Rough figures, taken from calculations and perturbed at random

approximate HSE06 gives the germanium-oxygen pair (Ge$_\text{Si}$–O$_\text{i}$) in Si a binding energy E$_b$ (Ge$_\text{Si}^{0}$ + O$_\text{i}^{0}$ ⇌ (Ge$_\text{Si}$–O$_\text{i}$)$^{0}$, positive means attraction) of -0.12 eV.